# Estimates from a network trained on simulations for real and hypothetical materials

Calculations on orthorhombic PtSc3Si3(001) surface (Pnma, orthorhombic) with ML-DFT-r2SCAN yield a surface energy γ of 1.62 J m-2.
Calculations on tetragonal F4MoO(112) surface (I4/m, tetragonal) with ML-r²SCAN+U+rVV10 yield a surface energy γ of 0.13 J m-2.